- a-SiO2 covered by Ti3Ir: ML-r²SCAN (remark: a learned potential made the glass; this method failed a lab check) effective work function 3.72 eV
- a-HfSiO4 covered by SbW: ML-r²SCAN (remark: a learned potential made the glass; this method failed a lab check) effective work function 4.67 eV
- a-Al2O3 covered by crystalline Ta3Tl: ML-r²SCAN (remark: a learned potential made the glass; this method failed a lab check) effective work function 3.94 eV
- La3Ru on amorphous Al2O3: ML-r²SCAN (remark: a learned potential made the glass; this method failed a lab check) effective work function 3.35 eV
- Nb3Pt on amorphous HfO2 with 7 O/nm² between them: ML-r²SCAN (remark: a learned potential made the glass; this method failed a lab check) effective work function 4.24 eV
- a-Al2O3 covered by LuRu: ML-r²SCAN (remark: a learned potential made the glass; this method failed a lab check) effective work function 3.51 eV
- crystalline Tc3ScN4 on amorphous Al2O3: ML-r²SCAN (remark: a learned potential made the glass; this method failed a lab check) effective work function 3.73 eV
- a-ZrO2 covered by Fe3Ta, interfacial oxygen 4.5 nm⁻²: ML-r²SCAN (remark: a learned potential made the glass; this method failed a lab check) effective work function 4.23 eV